Estimates for ideal, clean interfaces

When Im-3m Cs(100) on Pm-3m RuAl(100) is calculated with ML-estimated r²SCAN+rVV10, the W_sep is 1.4 J m⁻².

We ran ML-estimated r²SCAN+rVV10 on the bcc tantalum(100)/tetragonal germanium dioxide (100) interface (remark: this method failed a lab check: work of separation) and found that its W_sep is 3.8 J m⁻².

When Bi(0001) on Na2O(111) (antifluorite structure) is calculated with ML-estimated r²SCAN+rVV10 (remark: this method failed a lab check: a work of adhesion's change between two substrates), the W_sep is 0.3 J m⁻².

When the tetragonal Sr2Nb5O9(001)/orthorhombic copper antimony disulfide (001) interface is calculated with ML-estimated r²SCAN+rVV10 (remark: this method failed a lab check: work of separation), the W_sep is 1.2 J m⁻².

When the rock-salt PaAs(100)/rock-salt indium monotelluride (100) interface is calculated with ML-estimated r²SCAN+rVV10, the W_sep is 0.9 J m⁻².

When the fluorite thorium dioxide (110)/orthorhombic antimony selenide (100) interface is calculated with ML-estimated r²SCAN+rVV10, the W_sep is 0.4 J m⁻².

We ran ML-estimated r²SCAN+rVV10 on P-1 Nb2Se9(010) on Fdd2 Ba3P4(110) and found that its W_sep is 1 J m⁻².

When the L10 platinum manganese (101)/L12 NbIr3(111) interface is calculated with ML-estimated r²SCAN+rVV10, the W_sep is 4.8 J m⁻².

We ran ML-estimated r²SCAN+rVV10 on the anti-ThCr2Si2-type Gd2BiO2(101)/hexagonal cobalt(10-10) interface and found that its W_sep is 2.1 J m⁻².

When the orthorhombic strontium zirconate (001)/hexagonal SrCuAs(10-12) interface is calculated with ML-estimated r²SCAN+rVV10, the W_sep is 1.4 J m⁻².

We ran ML-estimated r²SCAN+rVV10 on the orthorhombic Ge2ON2(110)/monoclinic yttrium tantalate (11-1) interface and found that its W_sep is 1.2 J m⁻².

When Im-3m Cr(110) on I4/mmm Gd2BiO2(001) is calculated with ML-estimated r²SCAN+rVV10, the W_sep is 2.7 J m⁻².